Properties predicted by machine learning (not calculations).

With ML-r2SCAN+rVV10 with HSE06 band edges, we obtain for MgTe(101̄0) with a TiN(100) overlayer, lattice match 3 (remark: this method failed a lab check) a hole barrier of 1.8 eV.
Calculations on hexagonal CdSe(101̄0) with a NdMg₂(100) overlayer with ML-r2SCAN+rVV10 with HSE06 band edges (remark: this method failed a lab check; 4f levels left out) yield a hole barrier of 1.7 eV.